ML-r2SCAN gives Bi and Na on each other's sites in Na3Bi2O6 (P2) (charge: 0) an energy to exchange two nearby atoms of 0.99 eV.
ML-r2SCAN gives the Au_Sc + Sc_Au antisite pair in Lu3Sc4AuC5 (Pnnm, no. 58) (charge: 0) an energy to exchange two nearby atoms of 3.22 eV.
ML-r2SCAN gives the Sn_Fe + Fe_Sn antisite pair in Ta4Ti2Fe2SnB14 (I-4m2, no. 119) (charge: 0) an energy to exchange two nearby atoms of 4.08 eV.
ML-r2SCAN gives Ir and Cu on each other's sites in IrCu3 (P2/c) (charge: 0) an energy to exchange two nearby atoms of 0.20 eV.